ML-HSE gives orthorhombic ZrTc4Bi4 intermetallic in No. 55 an estimated energy gap of 0.00 eV.
ML-HSE predicts that hexagonal Pd2SbTe in No. 187 has an estimated energy gap of 0.00 eV.